Crystal, Space group, Method, Remark, ω_max(Γ) [cm-1]
Sc2Tl14ZnTc2O32, P21/c, ML-r²SCAN, without LO-TO splitting, 694
RaLuEuTiO6, F-43m, ML-PBE0, without LO-TO splitting, 734